compound; symmetry; system; theory; remark; transition level above valence band (0/-1) [eV]
GaAl4P5; Imm2; Se on P's site; ML-r2SCAN with HSE06 band edges; further charges may be stable; 2.46
LLF; Pbcn; point defect O_F; ML-DD-RSH-CAM; further charges may be stable; 6.88
VZr2Ba3O9; C2/m; point defect N_O; ML-DFT-HSE06; further charges may be stable; 1.35
zinc-blende aluminum antimonide; -; point defect Mg_Al; ML-r2SCAN+rVV10 with HSE06 band edges; further charges may be stable; 0.05
Ba4AgAuO6; Cmcm; Ba on Au's site; ML-r2SCAN with HSE06 band edges; further charges may be stable; 0.92
MgCa2As2; Cmc2_1; point defect Sn_As; ML-DFT-HSE06; further charges may be stable; 0.73
Y3Ga3Sb4; I-43d; Y vacancy; ML-DFT-HSE06; further charges may be stable; 0.02
V3SrCs12S16; C2/m; point defect Vac_S; ML-DFT-HSE06; further charges may be stable; 1.68
NbDySr2O6; P2_1/c; point defect Sr_Dy; ML-r2SCAN with HSE06 band edges; "further charges may be stable; 4f levels left out"; 1.04
zirconium trisulfide; P2_1/m; point defect N_S; ML-DFT-HSE06; further charges may be stable; 1.23
hafnia; Pca2_1; point defect Sc_Hf; ML-PBE0; further charges may be stable; 1.08
ZnBe7Te8; F-43m; point defect Li_Zn; ML-r2SCAN+rVV10 with HSE06 band edges; further charges may be stable; 0.08
Ca5Ga2Sb6; Pbam; Ru on Sb's site; ML-r2SCAN+rVV10 with HSE06 band edges; further charges may be stable; 0.14
AgGaLiO3; P2_1/m; point defect O_i; ML-DFT-HSE06; further charges may be stable; 1.17
BaSc2Si3O10; P21/m; Al on Si's site; ML-DFT-HSE06; further charges may be stable; 0.91
SrMg2S3; P-3m1; Co on Mg's site; ML-DD-RSH-CAM; further charges may be stable; 2.77
Zr2Pt2SbBi; I-42d; point defect V_Bi; ML-r2SCAN with HSE06 band edges; further charges may be stable; 0.63
ZnGa2O4; Imma; Mg on Ga's site; ML-r2SCAN with HSE06 band edges; further charges may be stable; 0.75
CuSr2O2Br; R-3m; point defect Li_Sr; ML-DD-RSH-CAM; further charges may be stable; 2.12
SrGe4O9; R32; point defect V_Ge; ML-DFT-HSE06; further charges may be stable; 2.77
Sn3TeSe2; P2_1/c; point defect V_Sn; ML-DFT-HSE06; further charges may be stable; 0.01
gallium(III) phosphide; F-43m; point defect Mg_Ga; ML-DFT-HSE06; further charges may be stable; 0.05
La2O2S; P-3m1; O vacancy; ML-r2SCAN with HSE06 band edges; further charges may be stable; 3.85
Ca2SnO4; I4/mmm; C on O's site; ML-r2SCAN with HSE06 band edges; further charges may be stable; 2.74
lutetium tantalate; P2/c; point defect Ni_Lu; ML-r2SCAN with HSE06 band edges; further charges may be stable; 1.22
tin(IV) sulfide; I-42d; point defect Sn_S; ML-DFT-HSE06; further charges may be stable; 2.12
Li2SrSiS4; I222; point defect N_S; ML-r2SCAN with HSE06 band edges; further charges may be stable; 0.95
ordered K0.5Na1.5CuP; Pm; point defect Na_P; ML-r2SCAN with HSE06 band edges; further charges may be stable; 1.04
TaInSr2O6; C2/m; point defect C_O; ML-DD-RSH-CAM; further charges may be stable; 4.06
sinoite (disilicon dinitride oxide); -; point defect Al_Si; ML-DD-RSH-CAM; further charges may be stable; 1.98
BiYSe3; P2_1/m; point defect Bi_Se; ML-DD-RSH-CAM; further charges may be stable; 0.79
ordered In0.25Al0.75As; P-43m; point defect N_As; ML-r2SCAN with HSE06 band edges; further charges may be stable; 1.91